Crystal & Space group & Method & Plasma frequency [eV] \\
\hline
Ba$_2$ZnAu$_4$Ge$_3$ & P$\bar{4}$m2 & ML-r²SCAN & 4.2 \\
LaGaZn$_2$ & Amm2 & ML-r²SCAN & 3.0 \\
Sr$_2$Si$_3$ & Cmcm & ML-r²SCAN & 3.4 \\
Ba6PdAu2 & P21/c & ML-r²SCAN & 1.5 \\